Machine-learning estimates, not calculations

Q: What does ML-estimated HSE06 give for Al occupying one Hf site and Mn occupying one Hf site side by side in HfO2 [Pca21]?
A: The binding energy of the complex formed via Al_Hf(0) + Mn_Hf(+2) → Al_Hf–Mn_Hf(+2) is 0.57 eV.

Task: estimate the ML-HSE06 result for La occupying one Al site immediately neighbouring As at a site normally held by Al in corundum (Al2O3).
Answer: fixed-charge binding energy (q = +2) 0.45 eV

Q: What does ML-predicted r2SCAN give for Fe migration by the vacancy mechanism in SiC [F-43m] (3C, on C's site, paired with a vacancy of C, charge 0)?
A: The migration barrier is 4.62 eV.

Q: What does surrogate HSE06 give for P substituting for O paired with an Y_Zr substitution in m-ZrO2?
A: The binding energy of the +6 complex is 1.62 eV.

Task: estimate the ML-estimated HSE06 result for a vacant Al site paired with interstitial K in wurtzite AlN (remark: shallow levels aren't counted).
Answer: -1/-2 thermodynamic level (from VBM) 2.28 eV

Task: estimate the ML-estimated HSE06 result for Mg replacing a Mo atom next to a Nb_Mo substitution in 2H-MoS2 [P63/mmc] (remark: shallow levels aren't counted).
Answer: ε(-1/-2) above the valence band maximum 0.75 eV

Task: estimate the ML-HSE06 result for the Lu_Si-Na_i complex in α-quartz SiO2.
Answer: complex binding energy, Lu_Si(-1) + Na_i(+1) → Lu_Si–Na_i(0) 1.37 eV

Task: estimate the surrogate HSE06 result for the Zr_Ga substitutional defect next to the Ge_Ga substitutional defect in wurtzite GaN.
Answer: binding energy for E_F pinned at the conduction band's bottom -0.38 eV

Task: estimate the ML-predicted HSE06 result for the Ag_Si substitutional defect and an interstitial Cu atom on neighbouring sites in diamond cubic Si.
Answer: binding energy evaluated at the valence band's top 0.45 eV